# Approximate values from a learned model

With ML-r²SCAN+rVV10, we obtain for monoclinic tantalum triselenide (001) on rhombohedral SrZrN₂(10-14) (remark: this method failed a lab check) a work of separation of 0.75 J m-2. With ML-r²SCAN+rVV10 with HSE06 band edges, we obtain for rhombohedral La₄Ti₃O₁₂(0001) covered by cubic zinc telluride (110) a VBO (ZnTe relative to La₄Ti₃O₁₂) of 2.33 eV. Calculations on In8Ga6B6S15O15 in C2/c with ML-DFT (r2SCAN) (remark: without LO-TO splitting) yield a top zone-centre optical mode of 1546 cm-1. With ML-hybrid DFT (HSE06), we obtain for Hg₂SiS₄ in I-4 a predicted band gap E_g of 2.24 eV. With ML-DFT (r2SCAN), we obtain for crystalline Nb3VN4 on amorphous HfO2 (remark: a learned potential made the glass; this method failed a lab check) an effective work function (EWF) of 3.74 eV. Calculations on KRb₃Cu₂HgO₄ in I4/m with ML-r²SCAN+U yield an electron band mass of 1.35 m₀. Calculations on Mg3Sr(C2O4)4 in P1 with ML-DFT (r2SCAN) yield a hole mass of 10.6 m₀. With ML-r²SCAN+rVV10, we obtain for a dilute Cr solute in C (carbon) in P6₃/mmc a ΔH_sol (elemental solute reference) of 5.00 eV.